Surrogate-model predictions for known or invented materials (not simulated directly):

## BaPdAg$_{2}$Ga$_{4}$ in R-3m, No. 166
ML-DFT (r2SCAN) results
r.m.s. Fermi speed: 7.8 ×10⁵ m/s

## VFe$_{3}$Al in P2$_{1}$/m, No. 11
ML-DFT (r2SCAN) results
r.m.s. Fermi speed: 2.5 ×10⁵ m/s

## LaCrAsO in P4/nmm
ML-DFT (r2SCAN) results
r.m.s. Fermi speed: 2.9 ×10⁵ m/s

## Pr$_{2}$Sm$_{3}$Si$_{4}$ in P2$_{1}$/c, No. 14
ML-DFT (r2SCAN) results
r.m.s. Fermi speed: 1.8 ×10⁵ m/s

## LaCaZn$_{2}$ in Pnma, No. 62
ML-DFT (r2SCAN) results
r.m.s. Fermi speed: 2.6 ×10⁵ m/s

## In6Ga7Cu6Ag3 in C2/c
ML-DFT (r2SCAN) results
r.m.s. Fermi speed: 9 ×10⁵ m/s

## Sr$_{2}$MgSn$_{8}$ in C2/m, No. 12
ML-DFT (r2SCAN) results
r.m.s. Fermi speed: 6.5 ×10⁵ m/s

## LaPt$_{2}$GaP in P4/nmm, No. 129
ML-DFT (r2SCAN) results
r.m.s. Fermi speed: 5.6 ×10⁵ m/s

## La$_{6}$FeAs$_{2}$Se$_{3}$ in C2/m, No. 12
ML-r2SCAN+rVV10 results
r.m.s. Fermi speed: 2.7 ×10⁵ m/s

## La2ZnB10 in Pbam, orthorhombic
ML-DFT (r2SCAN) results
r.m.s. Fermi speed: 6.2 ×10⁵ m/s

## Ti$_{2}$MgAg$_{3}$Si$_{4}$ in P-4m2, No. 115
ML-DFT (r2SCAN) results
r.m.s. Fermi speed: 3.9 ×10⁵ m/s

## La2ScRh9 in R-3m
ML-DFT (r2SCAN) results
r.m.s. Fermi speed: 3.0 ×10⁵ m/s